cubic HfEu$_4$Ga in No. 216 by ML-r2SCAN => bulk modulus B 30 GPa
tetragonal Mg$_2$Pt$_4$InSi$_3$ in No. 115 by ML-r2SCAN => bulk modulus B 139 GPa
TiV3Ca2C2 in P3m1 by ML-r2SCAN => bulk modulus B 76 GPa
CaB2Ge2O8 in P-3 by ML-r2SCAN => bulk modulus B 116 GPa
MgVF4 in Cmmm by ML-r2SCAN+U => bulk modulus B 108 GPa
tetragonal Ho$_2$MgSn$_2$ in No. 127 by ML-r2SCAN => bulk modulus B 67 GPa
tetragonal EuRhSi$_3$ in No. 107 by ML-r2SCAN => bulk modulus B 112 GPa
tetragonal YFeSn(PO$_4$)$_3$ in No. 139 by ML-r2SCAN+U => bulk modulus B 150 GPa
trigonal AgPtNbO$_6$ in No. 143 by ML-r2SCAN => bulk modulus B 93 GPa
Sr8Zn in I4/mmm by ML-r2SCAN => bulk modulus B 13 GPa
orthorhombic Ga$_4$TeS$_7$ in No. 31 by ML-r2SCAN => bulk modulus B 20 GPa
HfMg4Ga6P8Pt2 in I-4m2 by ML-r2SCAN => bulk modulus B 89 GPa
monoclinic Ba$_2$In$_2$Bi$_7$As$_{21}$Se$_{47}$ in No. 11 by ML-r2SCAN+rVV10 => bulk modulus B 26 GPa
tetragonal Ca$_2$MgAsN in No. 123 by ML-r2SCAN => bulk modulus B 74 GPa
tetragonal Ba$_9$Zn$_4$P in No. 87 by ML-r2SCAN => bulk modulus B 16 GPa
ScNi5 in Cmmm by ML-r2SCAN => bulk modulus B 175 GPa
monoclinic HfTaSe$_4$ in No. 12 by ML-r2SCAN+rVV10 => bulk modulus B 34 GPa
monoclinic Sc$_3$AlO$_5$(OH)$_3$ in No. 11 by ML-r2SCAN+U => bulk modulus B 116 GPa
tetragonal YTi$_2$Pd$_2$ in No. 139 by ML-r2SCAN => bulk modulus B 118 GPa
PtAu2Sn4 in C2/m by ML-r2SCAN => bulk modulus B 88 GPa
Pb3YMn4O12 in Pm by ML-r2SCAN+U => bulk modulus B 159 GPa
orthorhombic Sr$_2$Al$_6$IO$_{10}$ in No. 56 by ML-r2SCAN+rVV10 => bulk modulus B 83 GPa
rhombohedral Ba$_2$Pd$_3$Pt in No. 166 by ML-r2SCAN => bulk modulus B 90 GPa
orthorhombic NbSi in No. 62 by ML-r2SCAN => bulk modulus B 191 GPa